Output of a DFT surrogate for known or invented materials (not simulated directly):

Ba3Fe4O9 (space group R-3m) by ML-DFT-r2SCAN -> formation enthalpy -2.25 eV/atom
SnTlF₆ (space group R3̄, no. 148) by ML-DFT-r2SCAN -> effective mass of a hole (m*_h) 4.2 m0
β-Al0.25In0.5Ga1.25O3/β-Ga2O3 on β-Ga2O3(−201) by an ML model of a dielectric-dependent hybrid with spin–orbit coupling (remark: this method failed a lab check) -> conduction band lineup (β-Ga₂O₃ measured from β-Al₀.₂₅In₀.₅Ga₁.₂₅O₃) 0.04 eV
amorphous Sn₂₂.₁In₆.₄Ta₅O₆₆.₄ by ML-r2SCAN+rVV10 (remark: a learned potential made the glass) -> formation energy per atom (E_form) -1.96 eV/atom
ZrB₁₂ deposited on GaN (0001̄) by ML-r2SCAN with HSE06 band edges (remark: this method failed a lab check) -> Schottky barrier Φ_n -0.07 eV
MgZnGe₂Te₄ (space group R3̄, no. 148) by ML-DD-r2SCANH with spin-orbit coupling -> estimated band gap 1.08 eV
fcc Cu (111) covered by orthorhombic Zn₂SnO₄ (001) [spinel (100)], coincidence cell 3 by ML-r2SCAN+rVV10 (remark: this method failed a lab check) -> ideal work of separation 1.66 J/m2
Mo (space group Im-3m), dilute P solute by ML-DFT-r2SCAN -> enthalpy of dissolution of the solute from its elemental form -0.04 eV
NH₄B₃H₈ (space group Cmcm, no. 63) by ML-r2SCAN+rVV10 -> electron band mass 1.02 m0
LaTe deposited on Si (111), with S segregation by ML-r2SCAN with HSE06 band edges (remark: this method failed a lab check) -> Schottky barrier Φ_n 0.55 eV
TiN (001) in contact with HfO₂ (100) (polar orthorhombic hafnia structure) by ML-r2SCAN+rVV10 with HSE06 band edges -> Schottky barrier Φ_n 1.58 eV
CsThIr₄Sn₄ (001) surface (space group P4/mmm, no. 123) by ML-r2SCAN+rVV10 -> work function 1.47 eV